Properties predicted by machine learning for possibly hypothetical materials (not first-principles results):

ML-r2SCAN predicts that a film of Ta3Ru on a-ZrO2, interfacial oxygen 4.5 nm⁻² (remark: a learned potential made the glass; this method failed a lab check) has a metal gate effective work function of 3.99 eV. ML-r2SCAN gives a film of Al3Co on a-Al2O3 (remark: a learned potential made the glass; this method failed a lab check) a metal gate effective work function of 3.68 eV. ML-r2SCAN gives a film of BeSr on a-Al2O3 (remark: a learned potential made the glass; this method failed a lab check) a metal gate effective work function of 3.24 eV. ML-r2SCAN predicts that a film of Hf3Sn on a-Al2O3 (remark: a learned potential made the glass; this method failed a lab check) has a metal gate effective work function of 3.79 eV. ML-r2SCAN predicts that a film of Pt3Si on a-SiO2 (remark: a learned potential made the glass; this method failed a lab check) has a metal gate effective work function of 4.92 eV. ML-r2SCAN predicts that a film of GaNb on a-ZrO2 (remark: a learned potential made the glass; this method failed a lab check) has a metal gate effective work function of 4.08 eV. ML-r2SCAN predicts that a film of Hf3Lu on a-ZrO2 (remark: a learned potential made the glass; this method failed a lab check) has a metal gate effective work function of 3.63 eV. ML-r2SCAN gives a film of Hf3Ga on a-Al2O3, interfacial oxygen 4.5 nm⁻² (remark: a learned potential made the glass; this method failed a lab check) a metal gate effective work function of 3.73 eV. ML-r2SCAN gives a film of Zr3Pt on a-SiO2 (remark: a learned potential made the glass; this method failed a lab check) a metal gate effective work function of 3.63 eV. ML-r2SCAN predicts that a film of Sc on a-SiO2 (remark: a learned potential made the glass; this method failed a lab check) has a metal gate effective work function of 3.33 eV. ML-r2SCAN predicts that a film of Ta3Ga on a-Al2O3 (remark: a learned potential made the glass; this method failed a lab check) has a metal gate effective work function of 3.98 eV. ML-r2SCAN predicts that a film of Pt3Ba on a-ZrO2 (remark: a learned potential made the glass; this method failed a lab check) has a metal gate effective work function of 3.87 eV. ML-r2SCAN gives a film of crystalline W3Mg on a-ZrO2 (remark: a learned potential made the glass; this method failed a lab check) a metal gate effective work function of 3.77 eV. ML-r2SCAN gives Ti3In on amorphous HfO2 with 4.5 O/nm² between them (remark: a learned potential made the glass; this method failed a lab check) a metal gate effective work function of 3.69 eV. ML-r2SCAN predicts that a film of Bi3Co on a-Al2O3 (remark: a learned potential made the glass; this method failed a lab check) has a metal gate effective work function of 4.31 eV. ML-r2SCAN predicts that a film of W3Sb on a-HfSiO4 (remark: a learned potential made the glass; this method failed a lab check) has a metal gate effective work function of 4.58 eV. ML-r2SCAN predicts that a film of largely disordered Cu3Ba on a-Al2O3 (remark: a learned potential made the glass; this method failed a lab check) has a metal gate effective work function of 3.30 eV. ML-r2SCAN gives largely disordered MoRh on amorphous SiO2 (remark: a learned potential made the glass; this method failed a lab check) a metal gate effective work function of 4.38 eV. ML-r2SCAN predicts that Pd3Ir on amorphous ZrO2 with 4.5 O/nm² between them (remark: a learned potential made the glass; this method failed a lab check) has a metal gate effective work function of 5.60 eV. ML-r2SCAN gives a film of crystalline Hf3ZrC4 on a-Al2O3, interfacial oxygen 2 nm⁻² (remark: a learned potential made the glass; this method failed a lab check) a metal gate effective work function of 3.65 eV. ML-r2SCAN predicts that a film of Co3Ag on a-SiO2 (remark: a learned potential made the glass; this method failed a lab check) has a metal gate effective work function of 3.92 eV. ML-r2SCAN predicts that a film of crystalline W3BaN4 on a-Al2O3, interfacial oxygen 7 nm⁻² (remark: a learned potential made the glass; this method failed a lab check) has a metal gate effective work function of 4.45 eV. ML-r2SCAN gives crystalline MoVN2 on amorphous HfO2 (remark: a learned potential made the glass; this method failed a lab check) a metal gate effective work function of 3.99 eV. ML-r2SCAN gives a film of Ru3Ir on a-ZrO2, interfacial oxygen 4.5 nm⁻² (remark: a learned potential made the glass; this method failed a lab check) a metal gate effective work function of 5.08 eV. ML-r2SCAN gives a film of crystalline Y3Au on a-ZrO2, interfacial oxygen 7 nm⁻² (remark: a learned potential made the glass; this method failed a lab check) a metal gate effective work function of 3.48 eV. ML-r2SCAN predicts that a film of crystalline V3HfC4 on a-HfO2, interfacial oxygen 4.5 nm⁻² (remark: a learned potential made the glass; this method failed a lab check) has a metal gate effective work function of 3.93 eV. ML-r2SCAN predicts that a film of In3La on a-ZrO2 (remark: a learned potential made the glass; this method failed a lab check) has a metal gate effective work function of 3.64 eV. ML-r2SCAN gives a film of crystalline TiN on a-HfO2 (remark: a learned potential made the glass; this method failed a lab check) a metal gate effective work function of 3.67 eV. ML-r2SCAN predicts that a film of ZrZn on a-ZrO2 (remark: a learned potential made the glass; this method failed a lab check) has a metal gate effective work function of 3.77 eV. ML-r2SCAN gives CdV on amorphous HfO2 (remark: a learned potential made the glass; this method failed a lab check) a metal gate effective work function of 3.72 eV. ML-r2SCAN predicts that a film of crystalline Pt3Tl on a-Al2O3 (remark: a learned potential made the glass; this method failed a lab check) has a metal gate effective work function of 5.09 eV. ML-r2SCAN predicts that Sb3Nb on amorphous Al2O3 (remark: a learned potential made the glass; this method failed a lab check) has a metal gate effective work function of 4.70 eV.